These calculated values have been blurred a little, so none is exact

formula	space group	case	method	remark	result
bixbyite indium oxide	-	(N_O + Hf_In) complex	approximate HSE	-	binding energy (positive if they attract) (Fermi level at the conduction band's bottom) 0.44 eV
InGaZnO4	P2/m	vacancy of O next to a vacancy of Zn, an ordered alloy	approximate HSE	-	binding energy (positive if they attract) (Fermi level at the conduction band's bottom) 0.93 eV
4H-SiC	P63mc	Cl on C's site next to N on C's site	approximate HSE	Cl_C–N_C(+4) may not be converged	binding energy (positive if they attract) (Cl_C(+3) + N_C(+1) → Cl_C–N_C(+4)) -1.61 eV
aluminum nitride	-	(Zr_Al + Si_Al) complex	approximate HSE	the host may rearrange around Si_Al–Zr_Al(-1)	transition level below conduction band (0/-1) 0.67 eV
wurtzite GaN	P63mc	C on N's site next to In on Ga's site	approximate HSE	-	binding energy (positive if they attract) (between neutral defects) 0.26 eV
bulk 2H-tungsten diselenide	P6_3/mmc	diffusion of interstitial Br, +1 charge state	approximate r²SCAN	-	migration barrier (within the (0 0 1) plane) 0.08 eV
baddeleyite (zirconia)	-	(C_O + Al_Zr) complex	approximate HSE	the host may rearrange around Al_Zr–C_O(+5); Al_Zr–C_O(+5) may not be converged; C_O(+6) may not be converged	binding energy (positive if they attract) (Al_Zr(-1) + C_O(+6) → Al_Zr–C_O(+5)) 2.93 eV
hexagonal lanthanum oxide	P-3m1	(Sr_La + Hf_La) complex	approximate HSE	-	transition level above valence band (-1/-2) 4.95 eV
ferroelectric orthorhombic hafnium oxide	-	(Ta_Hf + Si_Hf) complex	approximate HSE	some electrons of Si_Hf–Ta_Hf(-6) may be the host's own; Si_Hf–Ta_Hf(-6) may not be converged; some electrons of Si_Hf–Ta_Hf(-7) may be the host's own; Si_Hf–Ta_Hf(-7) may not be converged; the host may rearrange around Si_Hf–Ta_Hf(-6)	transition level above valence band (-6/-7) 5.86 eV
theta-alumina	-	(Vac_Al + Hf_Al) complex	approximate HSE	-	transition level above valence band (+1/0) 0.93 eV
hexagonal boron nitride	-	(C_N + B_N) complex	approximate HSE	B_N–C_N(-3) may not be converged	transition level above valence band (-2/-3) 5.46 eV
diamond cubic Si	Fd-3m	P on Si's site next to a vacancy of Si	approximate HSE	-	transition level above valence band (+1/0) 0.57 eV
gallium phosphide	-	(Vac_P + Si_Ga) complex	approximate HSE	Si_Ga–v_P can rearrange into a lower defect; v_P can rearrange into a lower defect	binding energy (positive if they attract) (Si_Ga(+1) + v_P(-2) → Si_Ga–v_P(-1)) 1.07 eV
ordered Hf0.5Zr0.5O2	Pc	(W_Hf + La_Hf) complex, an ordered alloy	approximate HSE	-	binding energy (positive if they attract) (La_Hf(-1) + W_Hf(+1) → La_Hf–W_Hf(0)) 0.28 eV
molybdenite (molybdenum disulfide)	P6_3/mmc	(Cl_S + Cl_S) complex	approximate HSE	Cl_S–Cl_S(+2) has its parts in two layers	binding energy (positive if they attract) (Cl_S(+1) + Cl_S(+1) → Cl_S–Cl_S(+2)) 0.13 eV
diamond (carbon)	-	(S_C + P_C) complex	approximate HSE	P_C–S_C(+3) may not be converged	transition level above valence band (+3/+2) 1.02 eV
CdTe	F-43m	Be migration by the interstitial mechanism, zinc-blende, charge +2	approximate HSE	-	migration barrier (in all three dimensions) 0.5 eV
β-Ga2O3	C2/m	Mg on Ga's site next to Mg on Ga's site	approximate HSE	-	binding energy (positive if they attract) (Mg_Ga(-1) + Mg_Ga(-1) → Mg_Ga–Mg_Ga(-2)) -0.32 eV